A fitted model's guesses for materials that may not exist

Within ML-r2SCAN+U, BaY2Ge4O12 (P2_1, No. 4) (at T = 300 K) is found to have an ω at 50% κph accumulation of 44.9 1/cm.